Estimated by a model fitted to DFT

{"compound": "Fm-3m ScAs(100) on I4/mcm Ta2B(101)", "method": "surrogate r2SCAN+rVV10", "ideal work of separation (W_sep) [J/m2]": 2.82}
{"compound": "ZrH2 (112) [I4/mmm]/PdCoO2 (01-12) [R-3m] interface", "method": "surrogate r2SCAN+rVV10", "ideal work of separation (W_sep) [J/m2]": 2.7}
{"compound": "I41/amd Mo2N(101) on P-3m1 Co2AlSi2(0001)", "method": "surrogate r2SCAN+rVV10", "ideal work of separation (W_sep) [J/m2]": 4.26}
{"compound": "Pm-3n Nb3Pt(111) on Im-3m Li(111)", "method": "surrogate r2SCAN+rVV10", "ideal work of separation (W_sep) [J/m2]": 2.43}
{"compound": "Hf2Te (001) [C2/m]/Bi2Se3 (0001) [R-3m] interface", "method": "surrogate r2SCAN+rVV10", "remark": "this method failed a lab check: work of separation", "ideal work of separation (W_sep) [J/m2]": 0.73}
{"compound": "Rh2P (111) [Fm-3m]/Mg2V2O7 (001) [P-1] interface", "method": "surrogate r2SCAN+rVV10", "remark": "this method failed a lab check: work of separation", "ideal work of separation (W_sep) [J/m2]": 1.04}
{"compound": "Fm-3m Cu(111) on I4/mmm Sr4P2O(110)", "method": "surrogate r2SCAN+rVV10", "remark": "this method failed a lab check: work of separation", "ideal work of separation (W_sep) [J/m2]": 0.88}
{"compound": "TiTc (100) [Pm-3m]/LaPb3 (100) [Pm-3m] interface", "method": "surrogate r2SCAN+rVV10", "ideal work of separation (W_sep) [J/m2]": 2.68}
{"compound": "P63/mmc PtSn(10-10) on Fm-3m HoTe(100)", "method": "surrogate r2SCAN+rVV10", "ideal work of separation (W_sep) [J/m2]": 1.47}
{"compound": "MgCu2 (110) [Fd-3m]/FeNi3 (110) [Pm-3m] interface", "method": "surrogate r2SCAN+rVV10", "ideal work of separation (W_sep) [J/m2]": 3.94}
{"compound": "P63/mmc CuScO2(10-10) on P63/mmc ScAl3C3(0001)", "method": "surrogate r2SCAN+rVV10", "ideal work of separation (W_sep) [J/m2]": 1.54}
{"compound": "Fm-3m ScSb(100) on Pm-3m TbZn(110)", "method": "surrogate r2SCAN+rVV10", "ideal work of separation (W_sep) [J/m2]": 1.65}
{"compound": "Cmce Ga(111) on P63/mmc Nb2GaC(0001)", "method": "surrogate r2SCAN+rVV10", "ideal work of separation (W_sep) [J/m2]": 3.78}
{"compound": "F-43m GaP(111)A on P-3m1 CaZn2P2(0001)", "method": "surrogate r2SCAN+rVV10", "ideal work of separation (W_sep) [J/m2]": 1.14}
{"compound": "Pb (110) [Fm-3m]/RbH (100) [Fm-3m] interface", "method": "surrogate r2SCAN+rVV10", "remark": "this method failed a lab check: work of separation", "ideal work of separation (W_sep) [J/m2]": 0.4}
{"compound": "NiSb (0001) [P63/mmc]/BaAg5 (0001) [P6/mmm] interface", "method": "surrogate r2SCAN+rVV10", "ideal work of separation (W_sep) [J/m2]": 2.17}
{"compound": "Sb2Te3 (0001) [R-3m]/Ba3V2O8 (0001) [R-3m] interface", "method": "surrogate r2SCAN+rVV10", "ideal work of separation (W_sep) [J/m2]": 0.26}
{"compound": "interface between CuZn (110) and YAlO3 (100)", "method": "surrogate r2SCAN+rVV10", "remark": "this method failed a lab check: a work of adhesion's change between two substrates", "separation work [J/m2]": 1.11}
{"compound": "IrGe (001) [Pnma]/TaP (103) [I41md] interface", "method": "surrogate r2SCAN+rVV10", "ideal work of separation (W_sep) [J/m2]": 2.22}
{"compound": "Ta2N (0001) [P-31m]/InSb (111)A [F-43m] interface", "method": "surrogate r2SCAN+rVV10", "remark": "this method failed a lab check: work of separation", "ideal work of separation (W_sep) [J/m2]": 2.95}
{"compound": "TaAs2 (20-1) [C2/m]/Hf2Si (101) [I4/mcm] interface", "method": "surrogate r2SCAN+rVV10", "ideal work of separation (W_sep) [J/m2]": 2.92}
{"compound": "PbF2 (110) [Fm-3m]/MgMoO4 (110) [C2/m] interface", "method": "surrogate r2SCAN+rVV10", "ideal work of separation (W_sep) [J/m2]": 0.45}
{"compound": "MoB2 (10-14) [R-3m]/LaMg3 (100) [Fm-3m] interface", "method": "surrogate r2SCAN+rVV10", "ideal work of separation (W_sep) [J/m2]": 2.55}
{"compound": "Nb5Se4 (110) [I4/m]/Au (110) [Fm-3m] interface", "method": "surrogate r2SCAN+rVV10", "ideal work of separation (W_sep) [J/m2]": 1.38}
{"compound": "Ti3AlC (100) [Pm-3m]/FeSe2 (101) [Pnnm] interface", "method": "surrogate r2SCAN+rVV10", "remark": "this method failed a lab check: work of separation", "ideal work of separation (W_sep) [J/m2]": 2.57}
{"compound": "Cmcm TiSi2(021) on Pnma HfSi(001)", "method": "surrogate r2SCAN+rVV10", "ideal work of separation (W_sep) [J/m2]": 2.53}
{"compound": "NdGaO3 (100) [Pnma]/BaF2 (110) [Fm-3m] interface", "method": "surrogate r2SCAN+rVV10", "ideal work of separation (W_sep) [J/m2]": 0.91}
{"compound": "Pd2B (101) [Pnnm]/Pt3Ge (112) [I4/mcm] interface", "method": "surrogate r2SCAN+rVV10", "ideal work of separation (W_sep) [J/m2]": 3.26}
{"compound": "TaB2 (10-11) [P6/mmm]/MgAl2C2 (0001) [P-3m1] interface", "method": "surrogate r2SCAN+rVV10", "remark": "this method failed a lab check: work of separation", "ideal work of separation (W_sep) [J/m2]": 1.7}
{"compound": "Ta3Al2C (110) [P4132]/LaMg (100) [Pm-3m] interface", "method": "surrogate r2SCAN+rVV10", "ideal work of separation (W_sep) [J/m2]": 2.86}
{"compound": "P21/c Co2Al9(101) on R-3m Sb2Te3(0001)", "method": "surrogate r2SCAN+rVV10", "remark": "this method failed a lab check: work of separation", "ideal work of separation (W_sep) [J/m2]": 1.11}
{"compound": "I4/mcm Mo2B(001) on Fd-3m MgAl2O4(100)", "method": "surrogate r2SCAN+rVV10", "remark": "this method failed a lab check: work of separation", "ideal work of separation (W_sep) [J/m2]": 2.7}